Estimates for ideal, clean interfaces

film of β-Mo2N (001) on 2H-AgAlO2 (10-10) by ML-r2SCAN+rVV10 (remark: this method failed a lab check: work of separation) → work of separation 1.81 J/m^2
film of η′-Cu6Sn5 (001) on cubic HfRu (100) by ML-r2SCAN+rVV10 → work of separation 3.84 J/m^2
film of tetragonal Zr3Ge (100) on rhombohedral LaCuO3 (01-12) by ML-r2SCAN+rVV10 → work of separation 7.55 J/m^2
film of hexagonal BaAg5 (0001) on rhombohedral PtTe (0001) by ML-r2SCAN+rVV10 → work of separation 1.14 J/m^2
Ag (111) deposited on anti-CdI2-type Ta2C (0001) by ML-r2SCAN+rVV10 (remark: this method has passed no lab check, and failed one on pairs that react) → work of separation 3.28 J/m^2
film of fcc Ni (100) on fluorite ThO2 (111) by ML-r2SCAN+rVV10 (remark: this method failed a lab check: work of separation) → work of separation 1.46 J/m^2
film of A15 Nb3Au (111) on cubic CeO2 (111) by ML-r2SCAN+rVV10 (remark: this method failed a lab check: work of separation) → work of separation 2.53 J/m^2
film of orthorhombic ZrSi (010) on CsCl-type NdCd (100) by ML-r2SCAN+rVV10 → work of separation 2.89 J/m^2
film of hexagonal Co (0001) on cubic ZrRu (111) by ML-r2SCAN+rVV10 → work of separation 3.89 J/m^2
film of CsCl-type NdCd (100) on hexagonal PbI2 (0001) by ML-r2SCAN+rVV10 (remark: this method failed a lab check: work of separation) → work of separation 1.08 J/m^2
film of tetragonal MoO2 (101) on B2 TiTc (110) by ML-r2SCAN+rVV10 → work of separation 3.66 J/m^2
Pb (111) deposited on delafossite-type PdCoO2 (01−11) by ML-r2SCAN+rVV10 (remark: this method has passed no lab check, and failed one on pairs that react) → work of separation 1.66 J/m^2
Ce (111) deposited on Ti-terminated 211 MAX-type Ti2AlN (0001) by ML-r2SCAN+rVV10 (remark: this method has passed no lab check, and failed one on pairs that react) → work of separation 3.06 J/m^2
film of orthorhombic Ru5Si3 (010) on cubic SrF2 (111) by ML-r2SCAN+rVV10 (remark: this method failed a lab check: work of separation) → work of separation 0.58 J/m^2
film of orthorhombic PtSi (100) on orthorhombic Ir3Si4 (100) by ML-r2SCAN+rVV10 → work of separation 4.27 J/m^2
film of foordite SnNb2O6 (100) on 1:2 ordered perovskite Ba3MgNb2O9 (0001) by ML-r2SCAN+rVV10 → work of separation 1.13 J/m^2
film of monoclinic NbSe3 (001) on tetragonal K2PtCl4 (001) by ML-r2SCAN+rVV10 (remark: this method failed a lab check: work of separation) → work of separation 0.2 J/m^2
film of tetragonal Ni3P (110) on cubic HfPdSn (100) by ML-r2SCAN+rVV10 (remark: this method failed a lab check: work of separation) → work of separation 2.5 J/m^2
film of cubic Nb3Ge (111) on tetragonal Sr3SiO5 (101) by ML-r2SCAN+rVV10 (remark: this method failed a lab check: work of separation) → work of separation 1.99 J/m^2
Li (110) deposited on scheelite-type CaMoO4 (112) by ML-r2SCAN+rVV10 (remark: this method failed a lab check: a work of adhesion's change between two substrates) → work of separation 1.31 J/m^2
film of hexagonal Ru (0001) on orthorhombic Sb2Se3 (100) by ML-r2SCAN+rVV10 (remark: this method failed a lab check: work of separation) → work of separation 1.93 J/m^2
film of hexagonal Ti (10-10) on hexagonal CdSe (10-10) by ML-r2SCAN+rVV10 (remark: this method failed a lab check: work of separation) → work of separation 2.21 J/m^2
film of chalcopyrite AgGaTe2 (110) on half-Heusler YNiSb (110) by ML-r2SCAN+rVV10 → work of separation 1.65 J/m^2
film of defect chalcopyrite ZnAl2Se4 (100) on tetragonal BaTe2 (101) by ML-r2SCAN+rVV10 → work of separation 0.4 J/m^2
Pm-3m AuZn(100) on P-6c2 BaTiSi3O9(0001) by ML-r2SCAN+rVV10 (remark: this method failed a lab check: work of separation) → work of separation 1.33 J/m^2
film of bcc Li (110) on zircon-type TbVO4 (110) by ML-r2SCAN+rVV10 (remark: this method failed a lab check: work of separation) → work of separation 1.69 J/m^2
film of hexagonal Sr3GaN3 (0001) on trigonal AgScSe2 (0001) by ML-r2SCAN+rVV10 → work of separation 1.44 J/m^2
Pnnm Pd2B(010) on P212121 BaSiO3(001) by ML-r2SCAN+rVV10 (remark: this method failed a lab check: work of separation) → work of separation 0.76 J/m^2
P4/nmm HfSiS(001) on Fm-3m Al(111) by ML-r2SCAN+rVV10 → work of separation 0.62 J/m^2
film of orthorhombic LaRh (010) on cubic Rb2TeCl6 (110) by ML-r2SCAN+rVV10 (remark: this method failed a lab check: work of separation) → work of separation 1.78 J/m^2
film of tetragonal TaAs (103) on MAX-phase Zr2InN (10-10) by ML-r2SCAN+rVV10 → work of separation 1.82 J/m^2
Al (111) deposited on orthorhombic perovskite-type LaGaO3 (120) by ML-r2SCAN+rVV10 (remark: this method failed a lab check: a work of adhesion's change between two substrates) → work of separation 1.24 J/m^2